Estimated by a model fitted to DFT

P-6m2 TaN(10-10) on P21/m TaS3(10-2)
functional: ML-predicted r2SCAN+rVV10
work of separation (WoS): 0.37 J m-2

Cu3Ge(100) on an AuZn(111) substrate
functional: ML-predicted r2SCAN+rVV10
work of separation (WoS): 2.12 J m-2

Ta(110) on Mo2N(100) (anti-anatase structure)
functional: ML-predicted r2SCAN+rVV10
remark: this method has passed no lab check, and failed one on pairs that react
interfacial cleavage energy: 4.45 J m-2

FeNi3(111) on a Bi2Te3(0001) substrate
functional: ML-predicted r2SCAN+rVV10
remark: this method failed a lab check: work of separation
work of separation (WoS): 1.45 J m-2

P-421c Pd4S(001) on Pm-3m Cu3Au(100)
functional: ML-predicted r2SCAN+rVV10
work of separation (WoS): 3.89 J m-2

Re(10-11) on a Ti6Ge5(110) substrate
functional: ML-predicted r2SCAN+rVV10
work of separation (WoS): 4.98 J m-2

SrCO3(001) on a HfS3(001) substrate
functional: ML-predicted r2SCAN+rVV10
work of separation (WoS): 0.29 J m-2

film of Ir(111) on B2O3(01−11)
functional: ML-predicted r2SCAN+rVV10
remark: this method failed a lab check: a work of adhesion's change between two substrates
interfacial cleavage energy: 0.48 J m-2

MnBi(10-10) on a SrCl2(110) substrate
functional: ML-predicted r2SCAN+rVV10
remark: this method failed a lab check: work of separation
work of separation (WoS): 0.38 J m-2

Ag(110) on a ZnSe(100) substrate
functional: ML-predicted r2SCAN+rVV10
remark: this method failed a lab check: work of separation
work of separation (WoS): 1.07 J m-2

LaCd(110) on an ErMg(110) substrate
functional: ML-predicted r2SCAN+rVV10
work of separation (WoS): 2.07 J m-2

R-3m BaTiF6(01-12) on Cmc21 K2Se3(010)
functional: ML-predicted r2SCAN+rVV10
work of separation (WoS): 0.52 J m-2

film of Re(0001) on rutile-type SiO2(100)
functional: ML-predicted r2SCAN+rVV10
remark: this method failed a lab check: a work of adhesion's change between two substrates
interfacial cleavage energy: 0.48 J m-2

CuInS2(101) on a GaSe(0001) (P6_3/mmc) substrate
functional: ML-predicted r2SCAN+rVV10
work of separation (WoS): 0.22 J m-2

ZrW2(111) on a HoTl(110) substrate
functional: ML-predicted r2SCAN+rVV10
work of separation (WoS): 3.53 J m-2

film of Pt(111) on C49-type TiSi2(010)
functional: ML-predicted r2SCAN+rVV10
remark: this method has passed no lab check, and failed one on pairs that react
interfacial cleavage energy: 4.88 J m-2